Learned estimates of DFT results (not simulated directly).

ML-r²SCAN run on MgI2 (P-3m1), (0001) face finished: IP = 6.72 eV
ML-r2SCAN+rVV10 run on Ga2TeS2 (Cc), (010) face finished: IP = 5.80 eV
ML-r2SCAN+rVV10 run on Y7Ta4Sn9Te16 (Cmm2) finished: estimated bandgap energy = 0.00 eV
ML-r2SCAN+rVV10 run on amorphous Ge29Ta27S44 (remark: a learned potential made the glass) finished: Young's modulus (Y) = 63 GPa
ML-r2SCAN with HSE06 band edges run on B3 MgS, Tm on the Mg site (Tm_Mg), defect formation energy minimized over growth conditions (remark: further charges may be stable) finished: defect formation enthalpy with the Fermi energy at midgap = 0.04 eV
ML-DD-RSH-CAM run on SrLaTiN3 (C2/c), N vacancy defect (Vac_N) (remark: further charges may be stable) finished: (0/−1) level relative to the valence band maximum = 2.75 eV
ML-r2SCAN+rVV10 run on BaBi2O(BO3)2 (P63/m) finished: bulk modulus = 75 GPa
ML-r2SCAN+rVV10 run on TaOxNy glass (N/(N+O) = 0.16) (remark: a learned potential made the glass) finished: Young's modulus (Y) = 111 GPa
ML-PBEsol run on La3In4Ga2 (C2/m), (10-1) face finished: surface formation energy = 0.95 J m-2
ML-r²SCAN run on Zr3N (I-4), (211) face finished: surface formation energy = 1.98 J m-2
ML-r²SCAN run on Ca2ZrO3 (P4/mmm), (100) face finished: work function = 2.63 eV
ML-r2SCAN+rVV10 run on thulium nitride (100) [Fm-3m]/neodymium scandate (100) [Pnma] (remark: this method failed a lab check) finished: work of separation = 1.22 J m-2